Surrogate-model predictions

We ran ML-estimated HSE06 hybrid DFT on a complex of substitutional I on the O site and substitutional Zn on the Al site (IO–ZnAl) in theta-Al2O3 and found that its binding energy of the complex (positive means attraction) for I_O^1+ + Zn_Al^0 → (I_O-Zn_Al)^1+ is 1.61 eV.

We ran ML-estimated HSE06 hybrid DFT on Au on Si's site next to Au on Si's site in diamond cubic Si (Fd-3m) and found that its binding energy of the complex (positive means attraction) for Au_Si^0 + Au_Si^1+ → (Au_Si-Au_Si)^1+ is 1.45 eV.

When a complex of substitutional W on the Ga site and the vanadium interstitial in GaN is calculated with ML-estimated HSE06 hybrid DFT, the binding energy of the complex (positive means attraction) for neutral defects is 1.59 eV.

When a complex of the Cu interstitial and the F interstitial (Cu_i–F_i) in quartz (SiO2) (P3221) is calculated with estimated HSE06 hybrid DFT, the binding energy of the complex (positive means attraction) for Cu_i^1- + F_i^1- → (Cu_i-F_i)^2- is -0.33 eV.

When a complex of substitutional Cl on the O site and substitutional Re on the Ga site (ClO–ReGa) in monoclinic Ga2O3 is calculated with surrogate HSE06 hybrid DFT, the binding energy of the complex (positive means attraction) for neutral defects is 0.04 eV.

When interstitial F next to interstitial H in HfO2 (Pca21) is calculated with ML-predicted HSE06 hybrid DFT, the binding energy of the complex (positive means attraction) for F_i^1- + H_i^1+ → (F_i-H_i)^0 is 0.56 eV.

We ran ML-HSE06 hybrid DFT on Mn on Si's site next to interstitial Fe in 4H-SiC (P63mc) and found that its binding energy of the complex (positive means attraction) for neutral defects is 2.01 eV.